Estimates for ideal, clean interfaces

## MnPd(001) (P4/mmm)/Ta2C(01-11) (P-3m1) junction
ML-predicted r2SCAN+rVV10 results
work of separation: 4.25 J/m²

## Cu(110) (Fm-3m)/Al(111) (Fm-3m) junction
ML-predicted r2SCAN+rVV10 results
work of separation: 3.17 J/m²

## LiBr(100) (Fm-3m)/ScNiSb(100) (F-43m) junction
ML-predicted r2SCAN+rVV10 results
work of separation: 0.55 J/m²

## Fm-3m HfN(100) on I4/mmm TiGa3(112)
ML-predicted r2SCAN+rVV10 results
work of separation: 2.02 J/m²

## ThP(100) (Fm-3m)/NbGa3(001) (I4/mmm) junction
ML-predicted r2SCAN+rVV10 results
work of separation: 2.14 J/m²

## Fm-3m PmPo(100) on I4/mmm WSi2(101)
ML-predicted r2SCAN+rVV10 results
work of separation: 1.59 J/m²

## Nb3Ge(100) (Pm-3n)/LiPb(01-12) (R-3m) junction
ML-predicted r2SCAN+rVV10 results
work of separation: 2.03 J/m²

## Sr(10-11) (P63/mmc)/FeSn(10-10) (P6/mmm) junction
ML-predicted r2SCAN+rVV10 results
work of separation: 1.74 J/m²

## Pm-3m ScPd3(111) on P4/mmm CoPt(001)
ML-predicted r2SCAN+rVV10 results
work of separation: 3.51 J/m²

## ZrB2(10-11) (P6/mmm)/BaAg2(011) (Imma) junction
ML-predicted r2SCAN+rVV10 results
work of separation: 1.74 J/m²

## PdHg(101) (P4/mmm)/BaPd(010) (Cmcm) junction
ML-predicted r2SCAN+rVV10 results
work of separation: 1.49 J/m²

## Ag(110) (Fm-3m)/AlF3(01-12) (R-3c) junction
ML-predicted r2SCAN+rVV10 results
remark: this method failed a lab check: work of separation
work of separation: 0.35 J/m²

## Ru5Si3(110) (Pbam)/Ni(111) (Fm-3m) junction
ML-predicted r2SCAN+rVV10 results
work of separation: 4.06 J/m²

## Ir(111) (Fm-3m)/ScPt3(111) (Pm-3m) junction
ML-predicted r2SCAN+rVV10 results
work of separation: 4.28 J/m²

## Ce(001) on Pb-ended PbTiO3(100) (tetragonal perovskite structure)
ML-predicted r2SCAN+rVV10 results
remark: this method failed a lab check: a work of adhesion's change between two substrates
work of separation: 1.51 J/m²

## SrMg2N2(0001) (P-3m1)/LaOS(111) (Cmce) junction
ML-predicted r2SCAN+rVV10 results
work of separation: 1.07 J/m²